Approximate values from a learned model for materials that may not exist (not simulated directly)

Task: estimate the ML-r2SCAN+rVV10 result for a neutral Te vacancy in Cs2AgTaTe4 (Fddd).
Answer: total magnetic moment change ΔM upon vacancy formation -0.005 μB

Q: What does ML-r2SCAN give for hexagonal HoHg2 (P6/mmm, No. 191)?
A: The imaginary dielectric function ε2 (interband only) at 0.5 eV is 16.9.

Task: estimate the ML-r2SCAN+rVV10 result for CrSBr(001) covered by CaHBr(001).
Answer: dipole potential step across the interface 0.12 eV

Q: What does ML-r2SCAN + SOC give for LiNpSbS4 (Imma)?
A: The SOC-induced valence-band spin splitting is 0.00 meV.

Task: estimate the ML-r2SCAN result for monoclinic ZnSnNP (Cc, No. 9).
Answer: phonon free energy at 600 K -89 meV per atom

Task: estimate the ML-r2SCAN result for the neutral point defect V_Al in monoclinic Ti3Mn3Al2C2 (C2/c, No. 15) (Al-rich chemical potentials).
Answer: unrelaxed defect formation energy 2.75 eV

Q: What does ML-r2SCAN+U give for triclinic Ba3CaNi2W2O12 (P1, No. 1)?
A: The width of the magnon spectrum is 13.8 meV.

Task: estimate the ML-r2SCAN with HSE06 band edges result for the point defect Mn_Cu in orthorhombic KBi2CuS4 (Cmc2_1, No. 36) (under the most favorable growth conditions for the defect) (remark: further charges may be stable).
Answer: defect formation energy ΔHD,q (q = -1, EF = EV) 2.59 eV

Task: estimate the ML-r2SCAN + SOC result for monoclinic Cs3Rb3CdF8 (Cc, No. 9).
Answer: k-linear spin-splitting coefficient of the valence band 0.0718 eV Å

Q: What does ML-r2SCAN+rVV10 give for PdFe2Br8 (R3m)?
A: The predicted band-gap deformation potential dE_g/d ln V is 0.99 eV.

Q: What does ML-r2SCAN+rVV10 give for rhombohedral Na3La15Rh4S30 (R3m, No. 160)?
A: The phonon free energy at 600 K is -148 meV per atom.

Task: estimate the ML-r2SCAN result for hexagonal Zr6FeTe (P6/mmm, No. 191).
Answer: spin polarization P at the Fermi energy -1 %

Task: estimate the ML-r2SCAN+rVV10 shifted to the HSE06 gap result for triclinic C6H12Ho4O18P6 (P-1, No. 2).
Answer: index of refraction at 589 nm 1.72

Task: estimate the ML-r2SCAN result for orthorhombic Ho2NiSi3 (Fmmm, No. 69).
Answer: reflectance at 633 nm 49.4 %

Task: estimate the ML-r2SCAN result for monoclinic Sc2Ni2Zn3 (C2/m, No. 12).
Answer: imaginary dielectric function ε2 (interband only) at 5 eV 7.03

Q: What does ML-r2SCAN give for Sr(NO3)(OH) (P63/mmc)?
A: The widest phononic band gap is 2150 cm⁻¹.